Surrogate-model predictions

* theta-Al2O3, hydrogen interstitial beside beryllium on the aluminum site: ML-estimated HSE06 binding energy for all-neutral constituents 5.55 eV
* InP, In-site K with an adjacent In vacancy, q = -5, zinc-blende: estimated r2SCAN migration barrier 1.99 eV
* wurtzite GaN (P63mc), Na at a site normally held by Ga and Sr on the Ga sublattice on neighbouring sites: ML-predicted HSE06 (remark: shallow levels aren't counted) ε(-1/-2) − E_V 1.22 eV
* silicon, Sn on Si's site next to interstitial Mn: ML-predicted HSE06 complex binding energy, Sn_Si(0) + Mn_i(+2) → Sn_Si–Mn_i(+2) 0.1 eV
* monoclinic HfO2 (P21/c), C on O's site next to interstitial vanadium (V, which isn't a vacancy): ML-estimated hybrid DFT (HSE06) binding energy (positive if they attract) (C_O(+4) + vanadium_i(+3) → C_O–vanadium_i(+7)) -1.84 eV
* SiC (F-43m), Ta in interstitial configuration in the 0 charge state, 3C: ML-estimated r2SCAN diffusion barrier 1.63 eV
* molybdenite (MoS2) (P63/mmc), Y_Mo substitutional defect as a nearest neighbour of one Ga atom in place of a host Mo atom: ML-predicted HSE06 reaction energy gain for Ga_Mo(0) + Y_Mo(-1) → Ga_Mo–Y_Mo(-1) 0.65 eV
* rutile SnO2 (P42/mnm), substitutional Y on the Sn site and Si occupying one Sn site side by side: surrogate HSE06 (remark: shallow levels aren't counted) transition level above valence band (+1/0) 0.57 eV
* bixbyite In2O3 (Ia-3), Be_In substitutional defect next to Mo at a site normally held by In: estimated HSE06 complex binding energy for total charge +1 1.04 eV
* MgO (Fm-3m), Mg_O-Cu_i complex: ML-HSE06 pair binding energy for a Fermi level at the valence band's top -2.32 eV
* Ga2O3 (C2/m), -1 state of vacancy-mediated P_O (V_O partner), β-phase: surrogate r2SCAN migration energy 3.78 eV
* HfSiO4 (I41/amd), interstitial Ru carrying total charge 0, zircon-type: surrogate r2SCAN rate-limiting migration barrier 0.97 eV
* Hf0.5Zr0.5O2 in hafnia's polar orthorhombic form, with Hf and Zr in alternate (001) planes, first-neighbour pair formed by the O_Hf substitutional defect and Cd on the Zr sublattice: ML-estimated HSE06 (remark: shallow levels aren't counted) transition level above valence band (-3/-4) 3.49 eV
* zinc-blende GaSb, B_Ga-C_Ga pair: estimated HSE06 (remark: shallow levels aren't counted) ε(+1/-1) measured down from the conduction band edge 0.15 eV
* Y3Al5O12 (Ia-3d), mobile interstitial C, q = +2, garnet: ML-estimated r2SCAN energy barrier for diffusion (excluding formation) 1.22 eV
* rutile TiO2, nearest-neighbor pair of a H atom at an interstitial site and a Ge_Ti substitution: estimated HSE06 (remark: shallow levels aren't counted) transition level for +1/0 relative to the VBM 3.2 eV
* monoclinic ZrO2, nearest-neighbour configuration of substitutional Cl on the O site and a single Zn atom replacing Zr: estimated HSE06 binding energy (positive if they attract) (Cl_O(+1) + Zn_Zr(-2) → Cl_O–Zn_Zr(-1)) 1.81 eV
* alpha-quartz GeO2, Li_i-O_i complex: ML-predicted HSE06 (remark: shallow levels aren't counted) E(+2/+1) − E_VBM 0.56 eV
* zinc-blende BAs, Be_B substitutional defect and the La-on-B substitution side by side: ML-estimated HSE06 (remark: shallow levels aren't counted) transition level for 0/-1 relative to the VBM 0.31 eV
* hexagonal La2O3, B_La-S_O pair: surrogate HSE06 (remark: shallow levels aren't counted) CBM-referenced depth of ε(+4/+2) 3.41 eV
* β-Si3N4, P_Si-Cr_i pair: ML-estimated HSE06 (remark: shallow levels aren't counted) transition level above valence band (-2/-3) 5.08 eV
* ZnSe (F-43m), nickel migration by the interstitial mechanism, zinc-blende, charge +2: ML-predicted r2SCAN energy barrier for diffusion (excluding formation) 0.51 eV
* Si2N2O, Cr interstitial in the 0 charge state, orthorhombic: estimated r2SCAN activation energy for migration 0.45 eV
* ZnTe, diffusing Zr interstitials with charge +1, zinc-blende: estimated r2SCAN hopping barrier for long-range diffusion 1.64 eV